ML-r2SCAN gives Y10Ge3Te3 (space group P-62m) a λ at the reflectance dip of 503 nm.
ML-r2SCAN gives YSc2V6Ni27 (space group Fmm2) an imaginary part of the interband dielectric function at 5 eV of 7.27.
ML-r²SCAN+rVV10 with HSE06 band edges gives N replacing Te in ordered GeTe0.5Se0.5 (space group #160) (remark: further charges may be stable) a charge-state transition level (0/1-) under the CBM of 0.41 eV.
ML-r2SCAN predicts that Zr3Zn10In3Fe2 (space group #119) has an electronic DOS g(EF) of 0.349 per eV per atom.
ML-r²SCAN+rVV10 gives BaZnO2(10-10) (P3121) on a Ga2AsP(100) (P-4m2) [zincblende (110)] substrate a shortest distance across the interface of 1.84 Å.
ML-r2SCAN predicts that Sr7Pd3 (space group #62) has an E-modulus of 28.5 GPa.
ML-r2SCAN predicts that NiRuZnSn (space group #216) has an E-modulus of 126 GPa.
ML-r²SCAN+rVV10 gives NaLiGeF6 (space group P312) a maximum phonon frequency of 665 1/cm.
ML-r2SCAN gives BiGa2N3 (space group #36) a maximum phonon frequency of 750 1/cm.
ML-r²SCAN+rVV10 shifted to the HSE06 gap gives Rb6HfI7Cl3 (space group #12) a direct-transition absorption onset at α = 1 × 10⁴ cm⁻¹ of 3.79 eV.
ML-r2SCAN predicts that MoRhZr2 (space group P1) has an inverse volume compressibility of 167 GPa.
ML-r²SCAN+rVV10 gives Cs2TiI2Br4 (space group #139) a cohesive energy (E_coh) of 3.31 eV/atom.